Surrogate-model predictions

estimated DFT-r2SCAN predicts that C migration by the vacancy mechanism in GeO2 (P42/mnm) (rutile, on O's site, paired with a vacancy of O, charge 0) has a migration barrier of 2.82 eV.

ML-predicted DFT-HSE06 predicts that diffusion of interstitial Sb in zirconium oxide (ZrO2) (P42/nmc) (tetragonal, charge state -1) has a migration barrier of 0.92 eV.

ML-estimated DFT-HSE06 gives Te-vacancy-assisted migration of Te-site F in cadmium telluride (CdTe) (charge state +1) a migration barrier of 1.68 eV.